Surrogate-model predictions for materials that may not exist.

amorphous Ge35Sb23Te42 was studied in ML-r2SCAN+rVV10 (remark: a learned potential made the glass), where its density equals 5.67 g/cm³.

amorphous B8Co87Hf5 was studied in ML-r2SCAN (remark: a learned potential made the glass), where its density equals 9.29 g/cm³.

amorphous B0.63P0.37O1.87 was studied in ML-r2SCAN+rVV10 (remark: a learned potential made the glass), where its density equals 2.25 g/cm³.

amorphous Sb29Ga24Te40S7 was studied in ML-r2SCAN+rVV10 (remark: a learned potential made the glass), where its density equals 5.49 g/cm³.

amorphous W0.69Mg0.31O2.38 was studied in ML-r2SCAN+rVV10 (remark: a learned potential made the glass), where its density equals 5.40 g/cm³.

amorphous Si83Zn17 oxynitride with 91% N was studied in ML-r2SCAN+rVV10 (remark: a learned potential made the glass), where its density equals 3.30 g/cm³.

amorphous Hf0.65Ta0.28Sc0.07O2.105 was studied in ML-r2SCAN+rVV10 (remark: a learned potential made the glass), where its density equals 8.75 g/cm³.

amorphous Sb43Ag11Se46 was studied in ML-r2SCAN+rVV10 (remark: a learned potential made the glass), where its density equals 5.79 g/cm³.

amorphous Y49N27Nb24 oxide was studied in ML-r2SCAN+rVV10 (remark: a learned potential made the glass), where its density equals 4.95 g/cm³.

Within ML-r2SCAN+rVV10, amorphous Fe70Hf30 oxynitride with 40% N (remark: a learned potential made the glass) is found to have a density of 7.17 g/cm³.

amorphous Si75Mo21P4 oxide was studied in ML-r2SCAN+rVV10 (remark: a learned potential made the glass), where its density equals 2.80 g/cm³.

Within ML-r2SCAN+rVV10, amorphous Sb12Ge8As3Te77 (remark: a learned potential made the glass) is found to have a density of 5.69 g/cm³.